| Compound | Space group | Theory | Predicted band gap [eV] |
|---|---|---|---|
| IrO₆PaZn₂ | No. 146 | ML-HSE06 | 2.92 |
| AgAuH₃N₄P₂ | No. 14 | ML-HSE06 | 3.34 |
| Cl₅PbTlZn | No. 15 | ML-HSE06 | 4.54 |
| N₂PoZr₂ | No. 15 | ML-HSEsol | 1.05 |
| B₂BaFGe₂HO₈ | No. 8 | ML-DD-r2SCANH with spin-orbit coupling | 8.09 |
| Cs₂LaPaS₄ | No. 10 | ML-HSE06 | 0.00 |
| Na₂O₄SnZn | No. 10 | ML-HSE06 | 3.50 |
| AgBa₃O₈Si₂ | No. 12 | ML-HSEsol | 1.71 |
| Al₇Be₇MnO₂₄Sn | No. 160 | ML-HSE06 | 1.57 |
| SrSn3F12 | C2 | an ML model of an optimally tuned hybrid with spin-orbit coupling | 7.13 |
| AgMg₃MnScTe₇Tl₂ | No. 20 | ML-HSE06 | 1.82 |
| CsF₈GeK₂ | No. 10 | ML-HSE06 | 4.35 |
| CdHg₇Mg₆Te₁₇Zn₃ | No. 2 | ML-GW (G0W0 from r2SCAN) | 1.68 |
| Ba₂Br₂F₄Pd | No. 5 | ML-G0W0 with spin-orbit coupling | 3.92 |
| FH₁₀NO₂Sn₁₄ | No. 4 | ML-HSE06 | 1.06 |
| MnNaPaS₄ | No. 74 | an ML model of an optimally tuned hybrid with spin-orbit coupling | 2.62 |
| Pd₅SiSr | No. 123 | ML-HSE06 | 0.00 |
| La₂ScTe₆Y | No. 8 | ML-HSE06 | 1.07 |
| O₆PoSr₂Zn | No. 225 | ML-HSE06 | 1.15 |
| Lu₂S₂Se | No. 166 | ML-HSE06 | 2.83 |
| Ba₃Ir₂MgO₉ | No. 164 | ML-HSE06 | 0.04 |
| Ag2CdS4 | Fd-3m | ML-HSE06 | 0.00 |
| B₂O₄Ra | No. 11 | ML-HSE06 | 6.35 |
| O₆RuTi₂ | No. 14 | ML-PBE0 | 2.28 |